compound, symmetry, functional, remark, result
SnS2O8, P4_2/mnm, ML-r2SCAN+U, without LO-TO splitting, top zone-centre optical mode 1366 cm⁻¹
Ba4Ta2O9, P-3c1, ML-DFT (r2SCAN), -, ε∞ (r2SCAN) 3.8